Machine-learning estimates for materials that may not exist (not calculations).

La2AuPd3Y2 intermetallic in P3m1, No. 156 | ML-r2SCAN | max. plasma freq. 3.90 eV
Hf10Ti2As9 in P6/mmm | ML-r2SCAN | max. plasma freq. 2.89 eV
ScRuPdGa in Pmm2 | ML-r2SCAN | max. plasma freq. 3.70 eV
barium gold indium germanide (Ba2Au4In3Ge) in P-4m2, No. 115 | ML-r2SCAN | max. plasma freq. 4.55 eV
Mn2FeSn intermetallic in Imm2, No. 44 | ML-r2SCAN | max. plasma freq. 2.72 eV
strontium calcium dysprosium selenide (SrCaDy2Se4) in P2/m, No. 10 | ML-r2SCAN+rVV10 | max. plasma freq. 4.40 eV
MgInSc6 intermetallic in C2/m, No. 12 | ML-r2SCAN | max. plasma freq. 1.97 eV
titanium rhodium phosphide (TiRh6P4) in P-6, No. 174 | ML-r2SCAN | max. plasma freq. 2.36 eV
Ca2AlIr4Zn3 intermetallic in P-4m2, No. 115 | ML-r2SCAN | max. plasma freq. 3.77 eV
scandium nickel germanide (Sc4NiGe8) in Pmm2, No. 25 | ML-r2SCAN | max. plasma freq. 5.14 eV
Zn3Cu8Sb4Ir in Pmm2, No. 25 | ML-r2SCAN | max. plasma freq. 5.46 eV
AlTi4In8 intermetallic in I4/mmm, No. 139 | ML-r2SCAN | max. plasma freq. 2.92 eV
ruthenium gallium sulfide (RuGa3S8) in C2/m, No. 12 | ML-r2SCAN+rVV10 | max. plasma freq. 2.18 eV
thorium platinum silicide (Th2PtSi2) in C2/m, No. 12 | ML-r2SCAN | max. plasma freq. 2.55 eV
FCu4Pd2 in I4/mcm | ML-r2SCAN | max. plasma freq. 4.95 eV
CaZn7In2Ga2 intermetallic in P-31m, No. 162 | ML-r2SCAN | max. plasma freq. 6.79 eV
CoAg2Sn intermetallic in Cmcm, No. 63 | ML-r2SCAN | max. plasma freq. 4.48 eV
scandium zirconium gold nitride (Sc2ZrAuN) in P4/mmm, No. 123 | ML-r2SCAN | max. plasma freq. 3.11 eV
barium bismuth palladium oxide (Ba2BiPd4O8) in Cmmm, No. 65 | ML-r2SCAN+U | max. plasma freq. 2.37 eV
CrNi2Cu in P4/mmm | ML-r2SCAN | max. plasma freq. 3.52 eV
TiIn2Cu12Re intermetallic in P-3m1, No. 164 | ML-r2SCAN | max. plasma freq. 3.93 eV
ScIn4Sn2 in P312 | ML-r2SCAN+rVV10 | max. plasma freq. 5.11 eV
SrY2Ni intermetallic in P4/mmm, No. 123 | ML-r2SCAN | max. plasma freq. 3.49 eV
YMgGa2Ag6Pd4Au3 in P4mm, No. 99 | ML-r2SCAN | max. plasma freq. 5.84 eV
CaPt2Cu9 intermetallic in R-3m, No. 166 | ML-r2SCAN | max. plasma freq. 4.95 eV
Hf5Ga2Fe10Si6B4 in Cm, No. 8 | ML-r2SCAN | max. plasma freq. 1.99 eV
Ta2V3Cu intermetallic in P6_3/mmc, No. 194 | ML-r2SCAN | max. plasma freq. 3.32 eV
CaMnNiGe2 in I-4m2 | ML-r2SCAN | max. plasma freq. 2.86 eV
Mg2Zr3Ga intermetallic in I4mm, No. 107 | ML-r2SCAN | max. plasma freq. 3.91 eV
La2Pd3ZnPt4 intermetallic in P-4m2, No. 115 | ML-r2SCAN | max. plasma freq. 3.45 eV
NaNiIr2Rh intermetallic in P4/mmm, No. 123 | ML-r2SCAN | max. plasma freq. 5.71 eV
Mg3Si2Sn in P4/mmm | ML-r2SCAN | max. plasma freq. 9.33 eV